# Neural-network predictions for possibly hypothetical materials

compound; symmetry; case; method; remark; result
Mn2ScAl; Immm; -; ML-r2SCAN meta-GGA; -; predicted band gap 0.00 eV
rhombohedral MnZr₄(AsO₄)₆; R3̄; -; ML-r²SCAN+U and HSE06; -; total (electronic + ionic) dielectric constant 10.2
monoclinic Al₁₂V₄Ni₆O₃₁; Pm; -; ML-r²SCAN+U; -; formation enthalpy -2.70 eV per atom
As2Te2S; R-3m; interstitial Al; an ML model of the study of a defect (r²SCAN+rVV10, against HSE06's band edges); further charges may be stable; ΔHf of the defect at EF = E_VBM + Eg/2 in its most favorable growth limit 1.90 eV
hexagonal TaB₂(101̄1)/cubic CoSi₂(110), coincidence cell 3; -; -; ML-r²SCAN+rVV10; this method failed a lab check; work of separation W_sep 2.99 J/m^2
hexagonal Al; P6₃/mmc; dilute Si impurity; ML-r2SCAN meta-GGA; -; E_sol relative to the pure solute element 0.67 eV
junction between InAs and Ga₀.₄₃₇₅Al₀.₅₆₂₅Sb grown on InP(001); -; -; ML-HSE06+SOC; this method failed a lab check; valence band offset (InAs relative to Al₀.₅₆₂₅Ga₀.₄₃₇₅Sb) -0.50 eV
monoclinic Ba₂NbN₃; C2/c; point defect Baᵢ; ML-HSE06 hybrid DFT; further charges may be stable; transition level ε(+1/0) measured from the VBM 2.52 eV
Ti host with N solute at T = 850 K; -; -; ML-r2SCAN meta-GGA; -; segregation free energy at grain boundaries (ΔF_seg) -0.04 eV
Ni₃Ge/BAs(001); -; -; ML-r²SCAN with HSE06 band edges; this method failed a lab check; electron injection barrier 1.41 eV
Ga7SnSi7O24(AsO4); P1; -; ML-r2SCAN meta-GGA; -; shear modulus 52 GPa
hexagonal Nb₁₆Ga₅C₁₂; P6̄m2; (0001) face; ML-r²SCAN+rVV10; -; surface energy 2.10 J/m^2
Al0.1875Ga0.8125As0.625P0.375/GaP on GaAs0.6875P0.3125(001); -; -; ML-HSE06+SOC; this method failed a lab check; valence band offset (Al₀.₁₈₇₅Ga₀.₈₁₂₅As₀.₆₂₅P₀.₃₇₅ relative to GaP) 0.10 eV
monoclinic GdO; P2₁/m; (110) face; ML-r2SCAN meta-GGA; -; surface energy 0.92 J/m^2
tetragonal BaZnF₄; I4₁/a; (001) face, from the bulk band edges; ML-r2SCAN meta-GGA; -; VBM depth below vacuum 8.39 eV
SrCaMgSbP; Cmc21; -; ML-r²SCAN+rVV10; -; bulk modulus B 44.0 GPa